ML estimates for possibly hypothetical materials (not first-principles results)

When SrV2Zn6Sn4O20 [Pmmm] is calculated with ML-r2SCAN meta-GGA (remark: without LO-TO splitting), the highest-frequency Γ mode without LO–TO splitting is 846 cm^-1. We ran ML-r2SCAN meta-GGA on monoclinic Ba3Zn2Ge2AsP7(011) [P21] (from the bulk band edges) and found that its IP is 4.0 eV. We ran ML-r2SCAN meta-GGA on monoclinic AuGaZrO4 [Cm] (remark: without LO-TO splitting) and found that its highest-frequency Γ mode without LO–TO splitting is 740 cm^-1. We ran ML-r2SCAN and r2SCAN+rVV10 on tetragonal Ba2HgS2F2 [P-4m2] and found that its total (electronic + ionic) dielectric constant is 14. We ran ML-r2SCAN meta-GGA on rhombohedral TlCr(WO4)2 [R-3] and found that its hole eff. mass is 10 m₀. We ran ML-r2SCAN+rVV10 on triclinic Ba2HfCuNi4(100) [P1] and found that its vacuum work function is 2.6 eV. We ran ML-r2SCAN, quasi-harmonic to first order on K2NaSmY2Sb4 [I-43d] and found that its average linear CTE at 300 K (r2SCAN) is 17 ppm/°C. When tetragonal MgCaTe2 [P-4m2] is calculated with ML-HSE06 hybrid DFT, the ε∞ is 4.5. When monoclinic C4HP5 [P21/c] is calculated with ML-r2SCAN+D4 (remark: without LO-TO splitting), the highest-frequency Γ mode without LO–TO splitting is 2090 cm^-1. When the (10-10) surface of TiSi3O8 [P3221] is calculated with ML-r2SCAN meta-GGA, the IP is 8.0 eV. When a ScAu/AlP (001) Schottky junction is calculated with ML-r2SCAN meta-GGA, the energy per unit interface area is 0.2 J/m^2. When La/Sb site exchange in triclinic La3SbS7 [P-1] (charge: 0) is calculated with ML-r2SCAN meta-GGA, the formation energy of a close antisite pair is 0.9 eV. We ran an ML model of the study of adsorption in HSE06 (starting from r2SCAN's structures) on the (103) surface of LaNi2IrAl4 [Immm] and found that its hybrid-DFT (HSE06) adsorption energy for *H is -0.7 eV. We ran ML-r2SCAN+rVV10 on AuSn6Se3S2 [C2/m] and found that its estimated band gap is 0.0 eV. We ran ML-r2SCAN meta-GGA on a neutral vacant O site in monoclinic Mn3TiO8 [Pm] (O-rich) and found that its defect formation enthalpy ΔHf is 2.2 eV. When a-La2O3–Al2O3–SiO2–HfO2 (27.5 mol% La2O3, 25.2 mol% Al2O3, 32.1 mol% SiO2, 15.3 mol% HfO2) is calculated with ML-r2SCAN+rVV10 (remark: a learned potential made the glass), the formation energy per atom (E_form) is -3.5 eV atom⁻¹.